P42/mnm NiF2(110) on P4/mmm SrNb4O6(001)
functional: ML-r2SCAN+rVV10
remark: this method failed a lab check
work per unit area to separate the interface into two free surfaces: 1.38 J/m^2

Mo2N(001) (I41/amd) on top of C(0001) (P63/mmc), lattice match 2
functional: ML-r2SCAN+rVV10
remark: this method failed a lab check
work per unit area to separate the interface into two free surfaces: 0.86 J/m^2

Im-3m K(111) on R-3m KLaS2(0001), fit 2
functional: ML-r2SCAN+rVV10
remark: this method failed a lab check
work per unit area to separate the interface into two free surfaces: 0.48 J/m^2

CsS(101) (Immm) on top of La2SiO5(010) (P21/c)
functional: ML-r2SCAN+rVV10
remark: this method failed a lab check
work per unit area to separate the interface into two free surfaces: 0.53 J/m^2

Sc3InN(110) (Pm-3m) on top of RbBr(100) (Fm-3m)
functional: ML-r2SCAN+rVV10
remark: this method failed a lab check
work per unit area to separate the interface into two free surfaces: 0.48 J/m^2

NdN(100) (Fm-3m) on top of Ge(100) (Fd-3m), lattice match 2
functional: ML-r2SCAN+rVV10
remark: this method failed a lab check
work per unit area to separate the interface into two free surfaces: 1.25 J/m^2

R-3m Ba2PCl(0001) on Pcca BiGaO3(100), fit 3
functional: ML-r2SCAN+rVV10
remark: this method failed a lab check
work per unit area to separate the interface into two free surfaces: 0.68 J/m^2

HfPdSn(100) (F-43m) on top of CaZrO3(010) (Pnma), lattice match 2
functional: ML-r2SCAN+rVV10
remark: this method failed a lab check
work per unit area to separate the interface into two free surfaces: 1.52 J/m^2

P63/mmc Lu(10-10) on R-3m LiRhO2(10-14)
functional: ML-r2SCAN+rVV10
remark: this method failed a lab check
work per unit area to separate the interface into two free surfaces: 4.75 J/m^2

R-3m Sb(01-15) on P3121 Te(10-10)
functional: ML-r2SCAN+rVV10
remark: this method failed a lab check
work per unit area to separate the interface into two free surfaces: 0.36 J/m^2

CaSnO3(010) (Pnma) on top of TiGe2(111) (Fddd)
functional: ML-r2SCAN+rVV10
remark: this method failed a lab check
work per unit area to separate the interface into two free surfaces: 1.51 J/m^2

Ba2ZnN2(101) (I4/mmm) on top of LaZn(110) (Pm-3m)
functional: ML-r2SCAN+rVV10
remark: this method failed a lab check
work per unit area to separate the interface into two free surfaces: 1.33 J/m^2

Pnma ZrGe(001) on F-43m SiGe(110)
functional: ML-r2SCAN+rVV10
remark: this method failed a lab check
work per unit area to separate the interface into two free surfaces: 1.95 J/m^2

Nb3Se4(10-10) (P63/m) on top of Te(10-10) (P3121)
functional: ML-r2SCAN+rVV10
remark: this method failed a lab check
work per unit area to separate the interface into two free surfaces: 1.02 J/m^2

Cu6Sn5(001) (C2/c) on top of TiN(100) (Fm-3m), lattice match 2
functional: ML-r2SCAN+rVV10
remark: this method failed a lab check
work per unit area to separate the interface into two free surfaces: 1.24 J/m^2

AgBr(100) (Fm-3m) on top of ZrGeO4(001) (I41/a)
functional: ML-r2SCAN+rVV10
remark: this method failed a lab check
work per unit area to separate the interface into two free surfaces: 0.51 J/m^2

Fm-3m HoN(100) on Pm-3n V3Ge(100)
functional: ML-r2SCAN+rVV10
remark: this method failed a lab check
work per unit area to separate the interface into two free surfaces: 2.22 J/m^2

Rh(111) (Fm-3m) on top of SrZnO2(101) (Pnma)
functional: ML-r2SCAN+rVV10
remark: this method failed a lab check
work per unit area to separate the interface into two free surfaces: 1.23 J/m^2

Pnma NdScO3(001) on Pbcm CaNb2O4(010)
functional: ML-r2SCAN+rVV10
remark: this method failed a lab check
work per unit area to separate the interface into two free surfaces: 1.30 J/m^2

LiPd(10-10) (P-6m2) on top of GeO2(110) (P42/mnm), lattice match 2
functional: ML-r2SCAN+rVV10
remark: this method failed a lab check
work per unit area to separate the interface into two free surfaces: 1.72 J/m^2

CaO(100) (Fm-3m) on top of 4H SiC(11-20)
functional: ML-r2SCAN+rVV10
remark: this method failed a lab check
work per unit area to separate the interface into two free surfaces: 1.73 J/m^2

Ti2GaC(0001) (P63/mmc) on top of Ag3Sn(100) (Pmmn)
functional: ML-r2SCAN+rVV10
remark: this method failed a lab check
work per unit area to separate the interface into two free surfaces: 3.42 J/m^2

Ni3C(10-14) (R-3c) on top of SiO2(10-11) (P3221), lattice match 2
functional: ML-r2SCAN+rVV10
remark: this method failed a lab check
work per unit area to separate the interface into two free surfaces: 2.48 J/m^2

PtS2(0001) (P-3m1) on top of CuGaSe2(110) (I-42d)
functional: ML-r2SCAN+rVV10
remark: this method failed a lab check
work per unit area to separate the interface into two free surfaces: 0.26 J/m^2

Pm-3m HoTl(110) on R-3m Sb2Te3(0001)
functional: ML-r2SCAN+rVV10
remark: this method failed a lab check
work per unit area to separate the interface into two free surfaces: 1.16 J/m^2

Y2C(0001) (R-3m) on top of Cu2GeTe3(010) (Imm2)
functional: ML-r2SCAN+rVV10
remark: this method failed a lab check
work per unit area to separate the interface into two free surfaces: 2.30 J/m^2

AuSn(0001) (P63/mmc) on top of SrTe(100) (Fm-3m)
functional: ML-r2SCAN+rVV10
remark: this method failed a lab check
work per unit area to separate the interface into two free surfaces: 0.81 J/m^2

P-3m1 SnS2(0001) on Ccce AuSn4(010)
functional: ML-r2SCAN+rVV10
remark: this method failed a lab check
work per unit area to separate the interface into two free surfaces: 0.41 J/m^2

Zn(0001) (P63/mmc) on top of CaGeN2(001) (I-42d)
functional: ML-r2SCAN+rVV10
remark: this method failed a lab check
work per unit area to separate the interface into two free surfaces: 1.56 J/m^2

Im-3m W(100) on Cmcm ScGe2(010)
functional: ML-r2SCAN+rVV10
remark: this method failed a lab check
work per unit area to separate the interface into two free surfaces: 4.95 J/m^2

F-43m InAs(111)A on Fm-3m TiC(100)
functional: ML-r2SCAN+rVV10
remark: this method failed a lab check
work per unit area to separate the interface into two free surfaces: 1.16 J/m^2

MgCu2(111) (Fd-3m) on top of Pm(0001) (P63/mmc)
functional: ML-r2SCAN+rVV10
remark: this method failed a lab check
work per unit area to separate the interface into two free surfaces: 2.83 J/m^2